Estimates for ideal, clean interfaces

Task: estimate the estimated r²SCAN+rVV10 result for YNi2 (100) [Fd-3m] on RuS2 (100) [Pa-3] (remark: this method failed a lab check: work of separation).
Answer: ideal work of separation (W_sep) 2.45 J m⁻²

Q: What does estimated r²SCAN+rVV10 give for P4/nmm TaMoN(001) on Fm-3m ScAs(100)?
A: The ideal work of separation (W_sep) is 1.28 J m⁻².

Q: What does estimated r²SCAN+rVV10 give for Na (100) [Im-3m] on CdS (10-10) [P63mc] (remark: this method failed a lab check: work of separation)?
A: The ideal work of separation (W_sep) is 0.98 J m⁻².

Task: estimate the estimated r²SCAN+rVV10 result for Au (001)/Si-terminated Mo5Si3 (110) (W5Si3 type) (remark: this method has passed no lab check, and failed one on pairs that react).
Answer: separation work 2.38 J m⁻²

Q: What does estimated r²SCAN+rVV10 give for TiN(001) on V-ended SrVO3(001) (cubic perovskite structure) (remark: this method has passed no lab check, and failed one on pairs that react)?
A: The separation work is 1.63 J m⁻².

Task: estimate the estimated r²SCAN+rVV10 result for MoP2 (021) [Cmc21] on Ta5B6 (010) [Cmmm].
Answer: ideal work of separation (W_sep) 3.93 J m⁻²

Q: What does estimated r²SCAN+rVV10 give for V3B2 (110) [P4/mbm] on HgI2 (001) [P42/nmc] (remark: this method failed a lab check: work of separation)?
A: The ideal work of separation (W_sep) is 2.35 J m⁻².

Task: estimate the estimated r²SCAN+rVV10 result for BaNb4O6 (001) [P4/mmm] on TaIr3 (110) [Pm-3m].
Answer: ideal work of separation (W_sep) 2.03 J m⁻²